Estimated by a model fitted to DFT

surrogate DFT (r2SCAN) run on bcc tungsten, V_W-mediated Li_W diffusion finished: migration barrier = 1.74 eV
surrogate DFT (r2SCAN) run on SnO (P4/nmm), Ti migration by the interstitial mechanism, tetragonal, charge +4 finished: migration barrier = 1.04 eV
ML-estimated hybrid DFT (HSE06) run on orthorhombic disilicon dinitride oxide, Cd_i diffusion, q=+2 finished: migration barrier = 0.74 eV
ML-DFT (r2SCAN) run on zinc blende gallium(III) arsenide, W_i diffusion, q=+1 finished: migration barrier = 1 eV
estimated DFT (r2SCAN) run on wurtzite aluminum nitride, Te_i diffusion, q=+2 finished: migration barrier = 1.69 eV
ML-DFT (r2SCAN) run on HfSiO4 (I41/amd), S migration by the vacancy mechanism, zircon-type, on O's site, paired with a vacancy of O, charge +1 finished: migration barrier = 3.36 eV
surrogate hybrid DFT (HSE06) run on zinc blende ZnSe, V_Se-mediated P_Se diffusion, q=+1 finished: migration barrier = 1.69 eV
ML-DFT (r2SCAN) run on 3C-silicon carbide, Ta_i diffusion, q=0 finished: migration barrier = 1.74 eV
surrogate DFT (r2SCAN) run on LaAlO3 (R-3c), Pd migration by the interstitial mechanism, rhombohedral, charge +2 finished: migration barrier = 2.3 eV
ML-predicted DFT (r2SCAN) run on InGaZnO4 (P2/m), Co migration by the interstitial mechanism, ordered crystalline, charge +1 finished: migration barrier = 0.53 eV
ML-estimated DFT (r2SCAN) run on zircon-type ZrSiO4, Ca_i diffusion, q=+2 finished: migration barrier = 0.31 eV
ML-predicted DFT (r2SCAN) run on CaF2 (Fm-3m), Sn migration by the vacancy mechanism, fluorite-type, on Ca's site, paired with a vacancy of Ca, charge 0 finished: migration barrier = 2.4 eV
ML-estimated DFT (r2SCAN) run on zinc blende cadmium telluride, V_Cd-mediated W_Cd diffusion, q=-1 finished: migration barrier = 1.72 eV
ML-estimated DFT (r2SCAN) run on hexagonal boron nitride, V_N-mediated Se_N diffusion, q=+2 finished: migration barrier = 5.46 eV
ML-hybrid DFT (HSE06) run on wurtzite gallium(III) nitride, Ti_i diffusion, q=+1 finished: migration barrier = 1.63 eV
ML-predicted DFT (r2SCAN) run on C54 titanium disilicide, V_Si-mediated S_Si diffusion finished: migration barrier = 0.97 eV
surrogate hybrid DFT (HSE06) run on rutile germania, Pd_i diffusion, q=0 finished: migration barrier = 0.37 eV
estimated hybrid DFT (HSE06) run on wurtzite zinc(II) oxide, Ar_i diffusion, q=0 finished: migration barrier = 0.78 eV
ML-DFT (r2SCAN) run on SnO2 (P42/mnm), Te migration by the interstitial mechanism, rutile, charge +2 finished: migration barrier = 1.05 eV
ML-estimated DFT (r2SCAN) run on anatase titania, H_i diffusion, q=-1 finished: migration barrier = 0.76 eV
ML-predicted DFT (r2SCAN) run on zinc blende boron arsenide, Mn_i diffusion, q=-1 finished: migration barrier = 1.86 eV
ML-estimated hybrid DFT (HSE06) run on ZnS (F-43m), Co migration by the interstitial mechanism, zinc-blende, charge 0 finished: migration barrier = 0.46 eV
ML-hybrid DFT (HSE06) run on zinc blende indium(III) phosphide, V_In-mediated C_In diffusion, q=-2 finished: migration barrier = 3.21 eV
estimated hybrid DFT (HSE06) run on ZnTe (F-43m), S migration by the interstitial mechanism, zinc-blende, charge +1 finished: migration barrier = 0.71 eV